Formula  Theory  Remark  low-frequency dielectric constant
amorphous Si54Ti31Ta15 oxide  ML-r2SCAN meta-GGA  a learned potential made the glass  8.4
amorphous Sc60La34Sr6 oxynitride with 45% N  ML-r2SCAN meta-GGA  a learned potential made the glass  25.2
non-crystalline 70SiO2-23SrO-7TiO2 (mol%)  ML-r2SCAN meta-GGA  a learned potential made the glass  6.87
amorphous Ta66Si34 oxide  ML-r2SCAN meta-GGA  a learned potential made the glass  11.5
amorphous Al86Zr14 oxide  ML-r2SCAN meta-GGA  a learned potential made the glass  10.5
amorphous P64Ir20Al16 oxide  ML-r2SCAN meta-GGA  a learned potential made the glass  5.80
amorphous Zn48W26Ga19Si7 oxide  ML-r2SCAN meta-GGA  a learned potential made the glass  10.9
non-crystalline Sn11Se89  ML-r2SCAN meta-GGA  a learned potential made the glass  9.5
non-crystalline 83.7SiO2-8.7B2O3-7.6Al2O3 (mol%)  ML-r2SCAN meta-GGA  a learned potential made the glass  4.00
amorphous Sr46Si43La11 oxide  ML-r2SCAN meta-GGA  a learned potential made the glass  11.0
non-crystalline 67.5WO3-18.5Ta2O5-11.9La2O3-2Al2O3 (mol%)  ML-r2SCAN meta-GGA  a learned potential made the glass  12.7
non-crystalline 50.7ZnO-20.9In2O3-14.2Al2O3-14.2P2O5 (mol%)  ML-r2SCAN meta-GGA  a learned potential made the glass  10.8
non-crystalline Hf0.64Al0.36O0.91N0.607  ML-r2SCAN meta-GGA  a learned potential made the glass  18.8
non-crystalline Sb17As11P12Se60  ML-r2SCAN meta-GGA  a learned potential made the glass  17.3
amorphous Hf65Si35 oxynitride with 85% N  ML-r2SCAN meta-GGA  a learned potential made the glass  19.6
non-crystalline Sb40Ge23Se37  ML-r2SCAN meta-GGA  a learned potential made the glass  28.6
non-crystalline 62.6In2O3-22.8SiO2-14.6ZnO (mol%)  ML-r2SCAN meta-GGA  a learned potential made the glass  14.3
non-crystalline Zr0.79Y0.11Al0.1O1.09N0.537  ML-r2SCAN meta-GGA  a learned potential made the glass  25.2
amorphous Al73Sr27 oxynitride with 43% N  ML-r2SCAN meta-GGA  a learned potential made the glass  10.9
non-crystalline 90.5GeO2-5.3Bi2O3-4.2SiO2 (mol%)  ML-r2SCAN meta-GGA  a learned potential made the glass  6.61
non-crystalline 49.7SrO-46.6HfO2-3.6Ta2O5 (mol%)  ML-r2SCAN meta-GGA  a learned potential made the glass  15.0
non-crystalline 67.5SiO2-19.9Y2O3-12.6P2O5 (mol%)  ML-r2SCAN meta-GGA  a learned potential made the glass  7.30
amorphous Si78Y22 oxynitride with 66% N  ML-r2SCAN meta-GGA  a learned potential made the glass  10.6
non-crystalline 38.1La2O3-50.7HfO2-11.2Ta2O5 (mol%)  ML-r2SCAN meta-GGA  a learned potential made the glass  22.3